Estimates from a network trained on simulations for possibly hypothetical materials

We ran ML-r2SCAN+rVV10 on P42/mnm Bi2MgO6(100) on I4/mmm Ba2ZnN2(110) and found that its interfacial dipole is 4.00 eV.
We ran ML-r2SCAN+rVV10 on tetragonal BaHfN2 (001) with a rhombohedral PtCoO2 (0001) overlayer and found that its interfacial dipole is 4.24 eV.
We ran ML-r2SCAN+rVV10 on cubic boron nitride (110) with a tetragonal barium ditelluride (112) overlayer and found that its interfacial dipole is -0.79 eV.
When cubic cuprous oxide (110) with a tetragonal VNi3 (101) overlayer is calculated with ML-r2SCAN+rVV10, the interfacial dipole is 0.42 eV.
We ran ML-r2SCAN+rVV10 on cubic barium stannate (110) with a hexagonal gallium(II) sulfide (0001) overlayer and found that its interfacial dipole is -0.06 eV.
When orthorhombic germanium selenide (001) with a tetragonal dititanium nitride (210) overlayer, fit 2 is calculated with ML-r2SCAN+rVV10, the interfacial dipole is -0.22 eV.
When Fm-3m NaBr(100) on P4mm BaTiO3(110) is calculated with ML-r2SCAN+rVV10, the interfacial dipole is 0.18 eV.
When cubic aluminum arsenide (110) with a hexagonal Mo2GaC (0001) overlayer is calculated with ML-r2SCAN+rVV10, the interfacial dipole is 0.39 eV.
When tetragonal Mg2NF (101) with a cubic copper niobium selenide (110) overlayer, fit 2 is calculated with ML-r2SCAN+rVV10, the interfacial dipole is 0.95 eV.
When Fm-3m PrN(100) on Pnnm FeSe2(001) is calculated with ML-r2SCAN+rVV10, the interfacial dipole is -1.83 eV.
When orthorhombic Sr2GeSe4 (100) with a rhombohedral calcium hexafluoroplatinate (10-11) overlayer is calculated with ML-r2SCAN+rVV10, the interfacial dipole is 1.08 eV.
We ran ML-r2SCAN+rVV10 on monoclinic Zn3Mo2O9 (001) with a tetragonal HgCdTe2 (001) [zincblende (100)] overlayer, fit 3 and found that its interfacial dipole is -0.44 eV.
We ran ML-r2SCAN+rVV10 on cubic lutetium oxide (110) with an orthorhombic barium zinc fluoride (010) overlayer and found that its interfacial dipole is 0.49 eV.
When cubic magnesium oxide (100) with a cubic neodymium monoselenide (100) overlayer is calculated with ML-r2SCAN+rVV10, the interfacial dipole is 0.61 eV.
We ran ML-r2SCAN+rVV10 on Fm-3m HgF2(100) on P-43m Cu3TaS4(100) and found that its interfacial dipole is 1.90 eV.
When tetragonal platinum(II) sulfide (110) with a monoclinic arsenic telluride (100) overlayer, fit 3 is calculated with ML-r2SCAN+rVV10, the interfacial dipole is -0.96 eV.
When Pm-3m HoRh(110) on P-3m1 Ba5Ta4O15(0001) is calculated with ML-r2SCAN+rVV10, the interfacial dipole is 2.01 eV.
When I4/mmm In(110) on P21/m HfSe3(001) is calculated with ML-r2SCAN+rVV10, the interfacial dipole is -1.02 eV.
We ran ML-r2SCAN+rVV10 on hexagonal gallium(II) sulfide (0001) with a cubic indium monotelluride (111) overlayer and found that its interfacial dipole is 0.01 eV.
We ran ML-r2SCAN+rVV10 on orthorhombic OsAs2 (010) with an orthorhombic titanium monosilicide (210) overlayer and found that its interfacial dipole is -0.37 eV.
We ran ML-r2SCAN+rVV10 on hexagonal chromium disilicide (10-10) with a tetragonal TaMoN (001) overlayer and found that its interfacial dipole is -0.83 eV.
When rhombohedral barium hexafluorostannate (01-12) with a triclinic Te3SeO8 (001) overlayer is calculated with ML-r2SCAN+rVV10, the interfacial dipole is -0.34 eV.
When tetragonal zinc germanium arsenide (101) with a tetragonal magnesium fluoride (101) overlayer is calculated with ML-r2SCAN+rVV10, the interfacial dipole is -0.17 eV.
We ran ML-r2SCAN+rVV10 on Fm-3m CaTe(100) on P-31m BaSb2O6(10-12) and found that its interfacial dipole is -0.28 eV.